Estimated by a model fitted to DFT

Crystal  Symmetry  Case  Functional  Remark  Result
monoclinic ZrO2  -  nearest-neighbour pair of Hf on the Zr sublattice and Sn on the Zr sublattice  ML-HSE06  -  equilibrium binding energy at the host's own trapped hole's level -0.15 eV
2H-WS2  P63/mmc  B on W's site next to In on W's site  ML-predicted HSE06  -  binding energy with pair and constituents neutral 0.65 eV
alpha-quartz SiO2  P3221  vacancy of Si next to interstitial H  ML-predicted HSE06  shallow levels aren't counted  +1/0 ionization level above the VBM 2.2 eV
wurtzite ZnO  -  Li_i defect in the first coordination shell of one Cr atom in an interstitial position  ML-HSE06  -  complex binding energy, Cr_i(+1) + Li_i(+1) → Cr_i–Li_i(+2) -0.3 eV
hafnon, HfSiO4  -  La on Si's site next to P on Si's site  ML-predicted HSE06  shallow levels aren't counted  +2/+1 level relative to the VBM 0.74 eV
TiSi2  Fddd  vacancy-mediated K diffusion, C54, on Si's site, paired with a vacancy of Si  ML-predicted r2SCAN  -  energy barrier for diffusion (excluding formation) 1.94 eV
2H-WSe2  P63/mmc  nearest-neighbor pair of a S_Se substitution and Mg in place of one W atom  ML-estimated HSE06  -  binding energy when E_F lies at the valence band's top 0.53 eV
silicon  -  Co_i-Si_i complex  surrogate HSE06  shallow levels aren't counted  transition level above valence band (0/-1) 0.95 eV
zinc-blende GaAs  -  Se on As's site next to interstitial Be  ML-HSE06  -  binding energy (positive if they attract) (between neutral defects) 0.3 eV
carbon  Fd-3m  defect pair of the Co interstitial and the vanadium interstitial  ML-predicted HSE06  -  binding energy (positive if they attract) (Co_i(0) + vanadium_i(0) → Co_i–vanadium_i(0)) 2.77 eV
cubic BAs  F-43m  extra, interstitial Be atom beside substitutional Te on the As sublattice  surrogate HSE06  -  defect-pair binding energy for Te_As(+1) + Be_i(0) → Te_As–Be_i(+1) 0.1 eV
2H-MoS2  -  bromine at a sulfur site paired with germanium at a molybdenum site  surrogate HSE06  shallow levels aren't counted  energy of the 0/-1 transition below the conduction band bottom 1.16 eV
periclase (MgO)  -  1NN complex of F at an interstitial site with an extra Li atom between lattice sites  ML-estimated HSE06  shallow levels aren't counted  transition level above valence band (+2/+1) 0.27 eV
rutile SnO2  -  1NN complex of C at a site normally held by O with the Na_i defect  ML-predicted HSE06  shallow levels aren't counted  thermodynamic charge transition level (+3/0) from the valence band 2.19 eV
θ-Al2O3  -  Br replacing an O atom beside substitutional Ba on the Al sublattice  estimated HSE06  shallow levels aren't counted  transition level above valence band (+1/0) 1.44 eV
germanium  -  F interstitial with charge +1  ML-HSE06  -  activation energy for migration 1.52 eV
cubic CeO2  -  Y_Ce substitution paired with interstitial Cu  ML-HSE06  shallow levels aren't counted  transition level above valence band (+1/0) 2.04 eV
β-Si3N4  -  Ca_Si-Be_i pair  ML-predicted HSE06  shallow levels aren't counted  0/-2 level relative to the VBM 4.85 eV
3C-SiC  -  complex of In at a Si site and a Cu interstitial  ML-HSE06  -  binding energy in the neutral charge state 2.69 eV
HfO2  Pca21  nearest-neighbor pair of a Si atom occupying a Hf site and substitutional Se on the O sublattice  ML-HSE06  shallow levels aren't counted  thermodynamic charge transition level (0/-2) from the valence band 5.28 eV
β-Ga2O3  -  interstitial K next to interstitial O  ML-HSE06  shallow levels aren't counted  charge transition level (+2/+1) below the conduction band minimum 3.19 eV
tetragonal SrTiO3  -  Ga_O-Co_i pair  surrogate HSE06  -  complex binding energy for total charge +7 -0.29 eV
cuprite Cu2O  -  Mn atom occupying a Cu site beside a B atom occupying a Cu site  ML-HSE06  shallow levels aren't counted  position of the +3/+2 level above the VBM 0.07 eV
orthorhombic YF3  -  substitutional Te on the F sublattice diffusing with a F vacancy, q = +2  ML-HSE06  -  rate-limiting migration barrier 1.47 eV